Surrogate-model predictions

A complex of one Nb atom in place of a host Si atom and substitutional O on the N site at nearest-neighbour separation in β-Si3N4 was studied in ML-estimated HSE06 (remark: shallow levels aren't counted), where its (-1/-2) level measured from the valence band maximum equals 4.11 eV.